Estimated by a model fitted to DFT

ML-HSE06 hybrid DFT gives B on Ti's site next to Cl on O's site in rutile TiO2 (P42/mnm) a pair binding energy (B_Ti (q = -1) + Cl_O (q = +1) -> (B_Ti–Cl_O) (q = 0), positive means attraction) of 0.96 eV.